Surrogate-model predictions for real and hypothetical materials:

Crystal & Symmetry & System & Method & Surface energy [J/m²] \\
\hline
Rb$_3$SbTe$_3$Se & #160 & (02$\bar{2}$1)-oriented surface & ML-r2SCAN+rVV10 & 0.27 \\
Sn$_2$TlF$_5$ & #140 & (114)-oriented surface & ML-r2SCAN+rVV10 & 0.31 \\